These calculated values have been blurred a little, so none is exact

| Crystal | Space group | Case | Theory | +2/+1 level, VBM-referenced [eV] |
|---|---|---|---|---|
| polar orthorhombic HfO2 | Pca21 | La_Hf-N_O complex | approximate HSE06 | 1.88 |